A fitted model's guesses for known or invented materials (not calculations).

ML-DFT (r2SCAN) run on EuNaPS4 (space group Ama2, no. 40) finished: distance to the next valence band of its spin = 0.00 eV
ML-r2SCAN+rVV10 run on CuGeF6 (space group P-1, no. 2) finished: distance to the next valence band of its spin = 0.77 eV